TiOs on 6H-SiC(0001) by ML-r²SCAN → interface energy E$_{int}$ 2.50 J m⁻²
amorphous Si0.66Mg0.26Al0.08O1.7 by ML-r²SCAN+rVV10 (remark: a learned potential made the glass) → E-modulus 81 GPa
monoclinic InAlTe$_3$ (Cc, no. 9), F$_{Te}$ center by ML-r²SCAN+rVV10 with HSE06 band edges (remark: further charges may be stable) → charge-state transition level (0/-) referenced to the VBM 0.71 eV
cubic Cs$_2$LiScBr$_6$ (Fm-3m, no. 225) by ML-r²SCAN+rVV10 → electron effective mass m* 3.7 m_0
ML WSSe (Se side down) on an Os (0001) electrode by ML-r²SCAN+rVV10 with HSE06 band edges (remark: this method failed a lab check) → electron injection barrier 0.96 eV
amorphous Mo31Si28Ta23Al18 oxide by ML-r²SCAN+rVV10 (remark: a learned potential made the glass) → E-modulus 60 GPa
monoclinic Fr$_4$Sr$_7$ScBi$_2$Sb$_5$ (P2/m, no. 10), V$_{Sb}$ center by ML-HSE06 (remark: further charges may be stable) → charge-state transition level (+/0) referenced to the VBM 1.39 eV
orthorhombic ScNb$_2$Re$_2$B$_7$ (Pnma, no. 62) by ML-r²SCAN → G-modulus 210 GPa
tetragonal ZnGa$_2$Te$_4$ (I-4, no. 82) by ML-r²SCAN+rVV10 → formation energy -0.44 eV per atom
amorphous Si$_{25.5}$Al$_{8.4}$Sr$_{2.5}$O$_{58.5}$N$_{5.1}$ by ML-r²SCAN+rVV10 (remark: a learned potential made the glass) → E-modulus 84 GPa
monoclinic Sr$_2$InGaAgAu (C2, no. 5) by ML-r²SCAN → orientation-averaged linear expansion coefficient α(300 K) 18.2 10⁻⁶/K
PbHfO3/KNbO3 on Ba0.5Pb0.5Zr0.5Ge0.5O3(001) by an ML model of a dielectric-dependent hybrid + spin-orbit coupling (remark: this method failed a lab check) → valence band offset E$_v$(PbHfO$_3$) − E$_v$(KNbO$_3$) 0.62 eV
monoclinic HfTiMn$_4$O$_8$ (P2/c, no. 13) by ML-r²SCAN → G-modulus 52 GPa
amorphous antimony-tellurium-sulfur (65 at.% Sb, 16 at.% Te and 19 at.% S) by ML-r²SCAN+rVV10 (remark: a learned potential made the glass) → mass density (ρ) 5.57 g/cm³
monoclinic MgTa$_2$O$_5$ (C2, no. 5), (110) facet by an ML model of the study of adsorption in HSE06 (starting from r²SCAN's structures) → energy of adsorption of CO from the Heyd–Scuseria–Ernzerhof (HSE06) functional -1.27 eV
film of a-Nb$_{0.9}$Hf$_{0.1}$O$_{2.45}$ on GaAs by ML-r²SCAN with hybrid band edges (remark: a learned potential made the glass; this method failed a lab check) → conduction-edge offset (barrier for electrons) 0.59 eV
amorphous Ga$_{39.1}$Al$_{4.3}$O$_{39.6}$N$_{17}$ by ML-r²SCAN (remark: a learned potential made the glass) → form. energy -1.83 eV per atom
ML ZrNCl on a RuAl (110) electrode by ML-r²SCAN+rVV10 → rigid work of separation 0.37 J m⁻²
CoIn$_2$/InAlP$_2$ (001) by ML-r²SCAN → interface energy E$_{int}$ 0.58 J m⁻²
Cd0.1875Mg0.8125S0.6875Te0.3125/Al0.5625Ga0.4375As0.125Sb0.875 on AlSb(110) by ML-HSE06 + spin-orbit coupling (remark: this method failed a lab check) → valence band offset E$_v$(Cd$_{0.1875}$Mg$_{0.8125}$S$_{0.6875}$Te$_{0.3125}$) − E$_v$(Al$_{0.5625}$Ga$_{0.4375}$As$_{0.125}$Sb$_{0.875}$) -1.47 eV
trigonal MoHg$_7$SbP$_{12}$ (P-3, no. 147) by ML-r²SCAN+rVV10 → G-modulus 17.3 GPa
tetragonal GdMn$_4$N$_6$ (I-42m, no. 121), (001) facet by an ML model of the study of adsorption in HSE06+D4 (starting from r²SCAN+rVV10's structures) → hydrogen adsorption energy E$_{ads}$ at the HSE06-D4 level -1.10 eV
rhombohedral BeAl$_2$GeP$_4$ (R3c, no. 161) by ML-r²SCAN → estimated bandgap energy 0.80 eV
Be$_3$Tl on top of a-ZrO$_2$, interfacial oxygen 7 nm⁻² by ML-r²SCAN (remark: a learned potential made the glass; this method failed a lab check) → effective work function of the metal on the dielectric 3.75 eV
tetragonal Mg$_{12}$Sc$_{16}$Al$_9$Ag$_3$ (I4mm, no. 107) by ML-r²SCAN → formation energy -0.25 eV per atom
PbSi7P10 (P1), (010) surface by ML-r²SCAN → VBM depth below vacuum 5.27 eV
monoclinic BaNa$_2$LiCa$_2$As$_3$ (Cm, no. 8), (20-1) facet by an ML model of the study of adsorption in HSE06 (starting from r²SCAN+rVV10's structures) → energy of adsorption of CO from the Heyd–Scuseria–Ernzerhof (HSE06) functional -0.51 eV
hexagonal AgSiO$_2$ (P6$_3$/mmc, no. 194) by ML-r²SCAN → ε$_s$ 11.3
triclinic Rb$_4$Na$_8$Ag$_6$Bi$_3$Sb$_3$ (P-1, no. 2) by ML-r²SCAN+rVV10 → hole effective mass m$_p$* 0.90 m_0
crystalline Al3W on amorphous ZrO2 with 4.5 O/nm² between them by ML-r²SCAN (remark: a learned potential made the glass) → unrelaxed work of adhesion 2.84 J m⁻²
monoclinic C$_5$H$_8$ClN$_3$ (C2/m, no. 12) by ML-r²SCAN+rVV10 → electron effective mass m* 4.2 m_0
a-SiO$_2$/a-HfO$_2$ interface with Ge–Ra oxide interlayer (cation ratio 50:50) by ML-r²SCAN (remark: a learned potential made the glass; this method failed a lab check; the HfO2 is largely crystalline) → threshold voltage shift -0.783 V